Machine-learning estimates for real and hypothetical materials (not calculations).

[ML-r2SCAN meta-GGA] amorphous SiO2/HfO2 interface modified by an oxide layer of 50 at.% Tb and 50 at.% Tl on a cation basis (remark: a learned potential made the glass; this method failed a lab check; the HfO2 is largely crystalline): ΔVt = -0.804 V
[ML-r2SCAN meta-GGA] a-SiO2/(Ba,Co)O_x/a-HfO2 (interlayer with Ba:Co = 50:50 and 10.9×10¹⁴ cations cm⁻²) (remark: a learned potential made the glass; this method failed a lab check; the HfO2 is largely crystalline): ΔVt = -0.965 V
[ML-r2SCAN meta-GGA] amorphous SiO2/HfO2 with an oxide layer of 75% Zr and 25% Y (remark: a learned potential made the glass; this method failed a lab check; the HfO2 is largely crystalline): ΔVt = -0.152 V
[ML-r2SCAN meta-GGA] amorphous SiO2/HfO2 interface modified by an oxide layer of 50 at.% Be and 50 at.% V on a cation basis (remark: a learned potential made the glass; this method failed a lab check; the HfO2 is largely crystalline): ΔVt = -0.007 V
[ML-r2SCAN meta-GGA] amorphous SiO2/HfO2 interface modified by an oxide layer of 75 at.% Tb and 25 at.% Sc on a cation basis (remark: a learned potential made the glass; this method failed a lab check; the HfO2 is largely crystalline): ΔVt = -0.359 V
[ML-r2SCAN meta-GGA] amorphous SiO2/HfO2 interface modified by an oxide layer of 50 at.% Li and 50 at.% U on a cation basis (remark: a learned potential made the glass; this method failed a lab check; the HfO2 is largely crystalline): ΔVt = -0.594 V
[ML-r2SCAN meta-GGA] amorphous SiO2/HfO2 with an oxide layer of 75% Mo and 25% Na (remark: a learned potential made the glass; this method failed a lab check; the HfO2 is largely crystalline): ΔVt = -0.757 V
[ML-r2SCAN meta-GGA] amorphous SiO2/HfO2 with an oxide layer of Zr (remark: a learned potential made the glass; this method failed a lab check; the HfO2 is largely crystalline): ΔVt = -0.091 V
[ML-r2SCAN meta-GGA] amorphous SiO2/HfO2 interface modified by an oxide layer of 50 at.% Ba and 50 at.% U on a cation basis (remark: a learned potential made the glass; this method failed a lab check; the HfO2 is largely crystalline): ΔVt = -0.599 V
[ML-r2SCAN meta-GGA] amorphous SiO2/HfO2 interface modified by an oxide layer of 75 at.% Ac and 25 at.% Tc on a cation basis (remark: a learned potential made the glass; this method failed a lab check; the HfO2 is largely crystalline): ΔVt = -0.553 V
[ML-r2SCAN meta-GGA] amorphous SiO2/HfO2 interface modified by an oxide layer of 75 at.% Cs and 25 at.% Ti on a cation basis (remark: a learned potential made the glass; this method failed a lab check; the HfO2 is largely crystalline): ΔVt = -1.722 V
[ML-r2SCAN meta-GGA] amorphous SiO2/HfO2 with an oxide layer of 50% Gd and 50% Nb, at 10.9×10¹⁴ cations/cm² (remark: a learned potential made the glass; this method failed a lab check; the HfO2 is largely crystalline): ΔVt = -0.208 V
[ML-r2SCAN meta-GGA] amorphous SiO2/HfO2 with a dipole layer of Gd oxide (3.6×10¹⁴ cations/cm²) (remark: a learned potential made the glass; this method failed a lab check; the HfO2 is largely crystalline): ΔVt = -0.446 V
[ML-r2SCAN meta-GGA] amorphous SiO2/HfO2 interface modified by an oxide layer of 50 at.% W and 50 at.% Zr on a cation basis (remark: a learned potential made the glass; this method failed a lab check; the HfO2 is largely crystalline): ΔVt = -0.150 V
[ML-r2SCAN meta-GGA] amorphous SiO2/HfO2 interface modified by an oxide layer of 75 at.% Sc and 25 at.% Pb on a cation basis (remark: a learned potential made the glass; this method failed a lab check; the HfO2 is largely crystalline): ΔVt = -0.342 V
[ML-r2SCAN meta-GGA] amorphous SiO2/HfO2 with an oxide layer of 75% P and 25% B (remark: a learned potential made the glass; this method failed a lab check; the HfO2 is largely crystalline): ΔVt = -0.428 V